Surrogate-model predictions

[surrogate HSE06] monoclinic HfO2, Sr–Te defect pair (SrHf–TeO): binding energy (positive if they attract) (Sr_Hf(-2) + Te_O(+4) → Sr_Hf–Te_O(+2)) = 3.08 eV
[surrogate HSE06] wurtzite GaN, Si–Zr defect pair (SiGa–ZrGa): binding energy (positive if they attract) (between neutral defects) = -0.38 eV